Estimates, from a fitted model

Table. ML-estimated bandgap [electron-volts].
Mg2.82In0.18P2 1.91
K2NaBiCl6 3.21
Ti2Cu8.46Mn0.54B6O22 2.35
Rb2GeAs2S6 2.19
Sn0.96Bi0.04S2 2.07
YbPr0.8Nd0.2S3 1.75
NaIn2AgSe4 1.52
Bi0.25Sb0.75Br 0.88
Rb3Bi2Cl9 3.02
SbNb0.8V0.2O4 2.52
Rb2Na2GeY4O10 4.95
Sr2ZnI0.05Cl1.95O2 3.65
Cs2TeI5Br 1.55
Li2SrGe0.9Si0.1S4 3.75
Al0.9Cr0.1Mo4S8 0.56
SiV2O7 2.66
Eu0.8Zn0.2Au2Se4 0.72
Cu1.69Ni0.31O 2.36
GaAs0.13P0.87 2.12
Cs2RbSc0.9Bi0.1Cl6 4.82
triclinic Sr2V2O2.8S4.2 [P-1] 1.40
Na0.8Li0.2FeO2 2.25
H3In2(PO4)3 4.97
Fe8S3.6Te11.4 0.38